Estimates for ideal, clean interfaces

[ML-r2SCAN+rVV10] CaP(10-10) (P-62m) grown on Ta2O5(100) (C2/c): W_sep = 1.4 J/m²
[ML-r2SCAN+rVV10] P6/mmm TaB2(10-11) on P42/mnm TiO2(100) (remark: this method failed a lab check: work of separation): W_sep = 1 J/m²